Estimated by a model fitted to DFT

We ran ML-estimated DFT-HSE06 on Cr at an interstitial site next to C on the Al site in α-alumina [R-3c, rhombohedral] and found that its binding energy (positive if they attract) (C_Al(+1) + Cr_i(+2) → C_Al–Cr_i(+3)) is 1 eV.

We ran estimated DFT-HSE06 on K at an interstitial site next to La on the Zn site in cubic zinc sulfide and found that its binding energy (positive if they attract) (La_Zn(+1) + K_i(-1) → La_Zn–K_i(0)) is 0.75 eV.

We ran ML-DFT-HSE06 on Zr on the Hf site next to B on the Hf site in monoclinic hafnium oxide and found that its binding energy (positive if they attract) (Fermi level at the host's own trapped hole's level) is 0.08 eV.

When Cl at an interstitial site next to Ga on the Zr site in m-zirconia is calculated with ML-predicted DFT-HSE06, the binding energy (positive if they attract) (Ga_Zr(0) + Cl_i(+2) → Ga_Zr–Cl_i(+2)) is 1.61 eV.

We ran ML-estimated DFT-HSE06 on Co at an interstitial site next to Cl at an interstitial site in zinc-blende aluminum arsenide [F-43m, cubic] and found that its binding energy (positive if they attract) (Cl_i(-1) + Co_i(+1) → Cl_i–Co_i(0)) is 0.81 eV.

When Ag on Ti's site next to interstitial F in anatase TiO2 [I41/amd] is calculated with ML-predicted DFT-HSE06, the binding energy (positive if they attract) (Ag_Ti(-1) + F_i(-1) → Ag_Ti–F_i(-2)) is 0.68 eV.

When Be at an interstitial site next to Br on the N site in cubic boron nitride (BN) [F-43m, cubic] is calculated with surrogate DFT-HSE06, the binding energy (positive if they attract) (Fermi level at the conduction band's bottom) is 0.89 eV.

When Li on the Ga site next to Ba on the Ga site in beta-gallium oxide [C2/m, monoclinic] is calculated with ML-predicted DFT-HSE06, the binding energy (positive if they attract) (Fermi level at the conduction band's bottom) is -0.38 eV.

When Re on Mo's site next to Si on Mo's site in 2H-MoS2 [P63/mmc] is calculated with ML-estimated DFT-HSE06, the binding energy (positive if they attract) (Re_Mo(+1) + Si_Mo(-1) → Re_Mo–Si_Mo(0)) is 0.39 eV.

When O on Te's site next to Zn on Cd's site in zinc-blende CdTe [F-43m] is calculated with ML-estimated DFT-HSE06, the binding energy (positive if they attract) (O_Te(0) + Zn_Cd(0) → O_Te–Zn_Cd(0)) is -0.02 eV.

When an O monovacancy next to Y on the La site in rhombohedral perovskite lanthanum aluminate is calculated with surrogate DFT-HSE06, the binding energy (positive if they attract) (Fermi level at the conduction band's bottom) is -0.01 eV.

We ran ML-predicted DFT-HSE06 on an O monovacancy next to P on the In site in monoclinic IGZO (InGaZnO4) [P2/m, monoclinic] (ordered alloy) and found that its binding energy (positive if they attract) (Fermi level at the valence band's top) is -0.32 eV.